ScAg on AlAs(110)
functional: ML-r²SCAN
interfacial energy σ: -0.41 J/m²

Pm-3m SrZrO3(110) on P42/mnm SnO2(100)
functional: ML-r2SCAN+rVV10
remark: this method failed a lab check
ideal work of separation: 2.01 J/m²

amorphous 83.3SiO2·12.5MgO·4.2Ta2O5
functional: ML-r²SCAN
remark: a learned potential made the glass
estimated Eg including tail states: 4.02 eV

amorphous SiTaOxNy (Si:Ta = 93:7, O:N = 92:8)
functional: ML-r²SCAN
remark: a learned potential made the glass
ΔE_form: -2.73 eV atom⁻¹